Estimated by a model fitted to DFT

Formula; Method; Remark; Work of separation (WoS) [J m⁻²]
I4/m Nb5Se4(100) on P4/mbm Mo3B2(110); estimated r2SCAN+rVV10; -; 1.8
P63/mmc Mg(0001) on P21/c Co2Al9(101); estimated r2SCAN+rVV10; -; 2.06
CoSn2(101) (I4/mcm) grown on AgCuS(100) (Cmcm); estimated r2SCAN+rVV10; this method failed a lab check: work of separation; 1
PdCoO2(01-12) (R-3m) grown on AlNbO4(001) (C2/m); estimated r2SCAN+rVV10; this method failed a lab check: work of separation; 1.2
ZrRh3(110) (Pm-3m) grown on HoMg(110) (Pm-3m); estimated r2SCAN+rVV10; -; 4.26
TiAl(001) (P4/mmm) grown on ZrGe2(010) (Cmcm); estimated r2SCAN+rVV10; -; 4.6
WSi2(001) (I4/mmm) grown on MoTe2(001) (P21/m); estimated r2SCAN+rVV10; -; 0.85
HfRu(111) (Pm-3m) grown on ScAs(100) (Fm-3m); estimated r2SCAN+rVV10; -; 2.67